Learned estimates of DFT results for known or invented materials.

Q: What does ML-r2SCAN+U give for Mn7Fe16O32 [P-1]?
A: The bulk elastic modulus is 173 GPa.